Surrogate-model predictions

ML-predicted r²SCAN+rVV10 gives Li(110) on AlN(10−10) (wurtzite structure) (remark: this method failed its lab check) an interface separation energy of 1.65 J/m².
ML-predicted r²SCAN+rVV10 predicts that the Gd2BiO2(001) [I4/mmm]/MoS2(0001) [R3m] interface (remark: this method failed a lab check: work of separation) has a work of separation per unit area of 2.22 J/m².
ML-predicted r²SCAN+rVV10 gives the As2O5(100) [P212121]/RbN3(001) [I4/mcm] interface a work of separation per unit area of 1 J/m².
ML-predicted r²SCAN+rVV10 gives the YNiBi(100) [F-43m]/ScPtSb(100) [F-43m] interface a work of separation per unit area of 2.22 J/m².
ML-predicted r²SCAN+rVV10 gives the MoSi2(001) [I4/mmm]/Bi3Se4(0001) [R-3m] interface a work of separation per unit area of 1.51 J/m².
ML-predicted r²SCAN+rVV10 predicts that the V3Ge(110) [Pm-3n]/PtSn2(110) [Fm-3m] interface has a work of separation per unit area of 3.2 J/m².
ML-predicted r²SCAN+rVV10 gives the SrRuO3(010) [Pnma]/BaO2(001) [I4/mmm] interface (remark: this method failed a lab check: work of separation) a work of separation per unit area of 1.66 J/m².
ML-predicted r²SCAN+rVV10 gives the Ta3B2(110) [P4/mbm]/Ti5Al2C3(0001) [R-3m] interface a work of separation per unit area of 4.93 J/m².
ML-predicted r²SCAN+rVV10 predicts that the Ti2O3(11-20) [R-3c]/KBr(110) [Fm-3m] interface (remark: this method failed a lab check: work of separation) has a work of separation per unit area of 0.44 J/m².
ML-predicted r²SCAN+rVV10 gives the LiPd(10-10) [P-6m2]/SrTl(111) [Pm-3m] interface a work of separation per unit area of 2.13 J/m².
ML-predicted r²SCAN+rVV10 gives the Ir3Ge7(100) [Im-3m]/ThRh3(100) [Pm-3m] interface a work of separation per unit area of 4.55 J/m².
ML-predicted r²SCAN+rVV10 gives the Si2N2O(110) [Cmc21]/AgCl(110) [Fm-3m] interface a work of separation per unit area of 1.08 J/m².
ML-predicted r²SCAN+rVV10 predicts that the La(0001) [P63/mmc]/SnSe(100) [Pnma] interface (remark: this method failed a lab check: work of separation) has a work of separation per unit area of 1.62 J/m².
ML-predicted r²SCAN+rVV10 predicts that P6/mmm VB2(10-11) on Pbcn CaB2O4(001) (remark: this method failed a lab check: work of separation) has a work of separation per unit area of 0.66 J/m².
ML-predicted r²SCAN+rVV10 predicts that the LuIr2(111) [Fd-3m]/Li(110) [Im-3m] interface has a work of separation per unit area of 2.79 J/m².
ML-predicted r²SCAN+rVV10 gives the NdCd(100) [Pm-3m]/IrSi(011) [Pnma] interface a work of separation per unit area of 3.43 J/m².